At the ML-r²SCAN level, tetragonal PtRh₂Ti (space group No. 123) shows a lightness (L*) of 85.3.
According to ML-r²SCAN, monoclinic Fe₃Pd₄ (space group No. 12) has a figure of merit ρλ along the optimal transport axis of 10.4 ×10⁻¹⁶ Ω m².
According to ML-r²SCAN, ScV4Ru5 (space group P4/mmm) has an elastic modulus (E) of 249 GPa.
At the ML-r2SCAN + SOC level, cubic Cl₆Li₂Pt (space group No. 225) shows a spin-splitting coefficient α for conduction electrons of 0.0000 eV Å.
According to ML-r²SCAN, monoclinic B₂MoNi₈Pt₄ (space group No. 10) has a 450 nm reflectance of 60.8 %.
According to ML-r²SCAN, RaIr2Zn9 (space group P6/mmm) has an imaginary part of the interband dielectric function at 1 eV of 36.5.
According to ML-r²SCAN, tetragonal Ga₂Gd (space group No. 139) has an electronic density of states at the Fermi level N(EF) of 0.385 per eV per atom.
At the ML-r²SCAN level, Mg2SnSiP4 (space group P21) shows a 12 component of the elastic stiffness tensor in Voigt notation of 48 GPa.